Calculated results with some random noise added

Crystal & Symmetry & Case & Method & Result \\
\hline
diamond-cubic Ge & Fd-3m & interstitial H next to interstitial H & approximate hybrid DFT (HSE06) & pairing energy (positive means attraction) for (H(i)-H(i))[0] from H(i)[-] + H(i)[+] 2 eV \\
wurtzite GaN & P63mc & Sn on Ga's site next to Sn on Ga's site & approximate hybrid DFT (HSE06) & pairing energy (positive means attraction) for (Sn(Ga)-Sn(Ga))[+] from Sn(Ga)[+] + Sn(Ga)[+] + e⁻ -0.38 eV \\